Properties predicted by machine learning for real and hypothetical materials.

ML-r2SCAN+rVV10 run on amorphous 48.5ZrO2·21.2La2O3·30.3HfO2 (remark: a learned potential made the glass) finished: Young modulus = 114 GPa
ML-r2SCAN+rVV10 run on orthorhombic strontium pyrotantalate (010) deposited on cubic scandium dodecaboride (110) (remark: this method failed a lab check) finished: interfacial work of separation = 1.53 J/m²
ML-r2SCAN+rVV10 with HSE06 band edges run on tetragonal zirconia (100) on a tetragonal germanium dioxide (110) substrate finished: ΔE_v (film relative to the substrate) = 0.04 eV
ML-r2SCAN run on Rb3ScU2S6 [C2/m, monoclinic] finished: intrinsic resistivity at 300 K = 71 μΩ cm
ML-r2SCAN run on GaHf4N3 [P63/mmc, hexagonal] finished: intrinsic resistivity at 300 K = 41.3 μΩ cm
ML-r2SCAN+U run on NiTi(PO4)2 [P21/c, monoclinic] finished: ΔE_f = -2.51 eV/atom
ML-r2SCAN run on Al host with C solute at T = 900 K finished: ΔG_seg (bulk → GB) = -0.45 eV
ML-r2SCAN on a learned potential's paths run on SnO2 [P42/mnm, tetragonal], O vacancy diffusion, ion charge: -2, path: the easiest finished: migration energy barrier = 1.41 eV
ML-r2SCAN run on VSe(SbSe4) [P4/n] finished: electronic dielectric constant = 10.8
ML-r2SCAN run on MgCuSb2O6 [C2, monoclinic] finished: modulus of rigidity = 47.7 GPa
ML-r2SCAN+rVV10 run on Nb5In5Ag5Te9S6 [C2/m] finished: intraband plasma frequency = 1.61 eV
ML-r2SCAN+rVV10 run on amorphous Hf81Al9Zr5Ta5 oxide (remark: a learned potential made the glass) finished: ρ = 8.84 g/cc